These calculated values have been blurred a little, so none is exact

Crystal; System; Theory; Binding energy of the complex (positive if bound) for neutral pair from neutral constituents [eV]
baddeleyite-type hafnium oxide; Zr–W complex (ZrHf–WHf); approximate DFT-HSE06; 0.05